Output of a DFT surrogate for real and hypothetical materials:

ML-HSE06 run on Cu₂Th₂Si₃ (space group P-3m1) finished: estimated bandgap = 0.00 eV
ML-HSE06 run on pyrochlore Y₂V₂O₇ finished: estimated bandgap = 2.14 eV
ML-HSE06 run on Rb₂Sr₃Cl₈ (space group C2/m) finished: estimated bandgap = 6.54 eV
ML-HSE06 run on Zr2Zn3O5 (space group P-3m1) finished: estimated bandgap = 0.00 eV
ML-GW (G₀W₀@HSE06) run on Zn3Cd6W18CS44 (space group P-4) finished: estimated bandgap = 1.68 eV
ML-HSE06 run on In₂Si₄O₉ (space group P6₃/m) finished: estimated bandgap = 3.35 eV
ML-HSE06 run on HfZr7B2N4 (space group I-4m2) finished: estimated bandgap = 0.00 eV
ML-HSE06 run on Ni₉Mo₃As₁₁ (space group P6₃/mmc) finished: estimated bandgap = 0.00 eV